intermetallic Mg2Pt3Zn (Cmmm)
functional: ML-r2SCAN
estimated band gap: 0.00 eV